Learned estimates of DFT results for materials that may not exist (not simulated directly):

1. Ni(111) on CoSi(001) (FeSi structure): ML-r2SCAN+rVV10 (remark: this method failed a lab check) reversible work per unit area to separate the interface into two free surfaces 4.07 J m-2
2. tetragonal SnFeMg (space group I4mm): ML-r²SCAN estimated bandgap energy 0.00 eV